Crystal  Symmetry  Case  Theory  E<sub>mig</sub> [eV]
Ca2SnO4  Cmce  Ca migration by the vacancy mechanism, charge: 2, path: the easiest  ML-HSE06 on a learned potential's paths  0.86
cubic thallic oxide  -  oxygen vacancy migration, ion charge: -2, path: the easiest  ML-HSE06 on a learned potential's paths  0.64
BaSbO<sub>3</sub>  Pm-3m, No. 221  O<sub>i</sub> migration, path: the easiest  ML-r2SCAN on a learned potential's paths  0.71
Ga<sub>2</sub>TaNb<sub>3</sub>O<sub>12</sub>  Cm, No. 8  niobium vacancy migration, ion charge: 2, path: the easiest  ML-r2SCAN on a learned potential's paths  2.49
Ni4GeP10  R3m  Ni migration by the interstitial mechanism, charge: 1, path: the easiest  ML-r2SCAN on a learned potential's paths  1.24
CaLu<sub>2</sub>O<sub>4</sub>  Cmcm, No. 63  calcium vacancy migration, ion charge: 2, path: the easiest  ML-r2SCAN on a learned potential's paths  1.16
Gd<sub>2</sub>Y<sub>3</sub>In<sub>5</sub>O<sub>15</sub>  Pnma, No. 62  yttrium vacancy migration, ion charge: 3, path: the easiest  ML-r2SCAN on a learned potential's paths  2.76
niobium diboride  I4<sub>1</sub>/amd, No. 141  B<sub>i</sub> migration, path: the easiest  ML-r2SCAN on a learned potential's paths  0.39
GaZnO4  P21/c  Ga migration by the vacancy mechanism, charge: 3, path: the easiest  ML-HSE06 on a learned potential's paths  1.65
CsK<sub>4</sub>GaO<sub>4</sub>  Pbca, No. 61  gallium vacancy migration, ion charge: 3, path: the easiest  ML-r2SCAN on a learned potential's paths  1.70
BaZr<sub>5</sub>O<sub>11</sub>  P2<sub>1</sub>/c, No. 14  zirconium vacancy migration, ion charge: 2, path: the easiest  ML-HSE06 on a learned potential's paths  2.33
quicklime  Fm-3m, No. 225  calcium vacancy migration, ion charge: 2, path: the easiest  ML-HSE06 on a learned potential's paths  1.98
RbZnSb  P-6m2, No. 187  zinc vacancy migration, ion charge: 3, path: the easiest  ML-r2SCAN+rVV10 on a learned potential's paths  1.18
Y<sub>7</sub>ThN<sub>8</sub>  P4/mmm, No. 123  nitrogen vacancy migration, path: the easiest  ML-r2SCAN on a learned potential's paths  2.91
Al6In3GaRh2  I41/amd  Al migration by the interstitial mechanism, path: the easiest  ML-r2SCAN on a learned potential's paths  0.62
Fr<sub>2</sub>HgPo<sub>2</sub>  C2/m, No. 12  Fr<sub>i</sub> migration, path: the easiest  ML-r2SCAN+rVV10 on a learned potential's paths  0.21
Co7Ga3  P4/mmm  Ga migration by the interstitial mechanism, path: the easiest  ML-r2SCAN on a learned potential's paths  0.47
CaAu  Cmcm, No. 63  calcium vacancy migration, path: the easiest  ML-r2SCAN on a learned potential's paths  0.77
calcium metasilicate  F222, No. 22  oxygen vacancy migration, ion charge: -2, path: the easiest  ML-r2SCAN on a learned potential's paths  0.66
Sr2Y2Pb3O9  P21  Y migration by the vacancy mechanism, charge: 3, path: the easiest  ML-r2SCAN on a learned potential's paths  2.64
Sc<sub>2</sub>TaS<sub>6</sub>  C2/m, No. 12  S<sub>i</sub> migration, path: the easiest  ML-r2SCAN+rVV10 on a learned potential's paths  0.73
strontium orthotitanate  P4<sub>1</sub>22, No. 91  strontium vacancy migration, ion charge: 2, path: the easiest  ML-HSE06 on a learned potential's paths  0.98
Sc<sub>2</sub>Ag<sub>2</sub>BiAsSe<sub>7</sub>  R-3m, No. 166  scandium vacancy migration, ion charge: 1, path: the easiest  ML-r2SCAN on a learned potential's paths  1.40
Eu<sub>4</sub>OI<sub>6</sub>  P6<sub>3</sub>mc, No. 186  iodine vacancy migration, ion charge: -1, path: the easiest  ML-r2SCAN+rVV10 on a learned potential's paths  0.57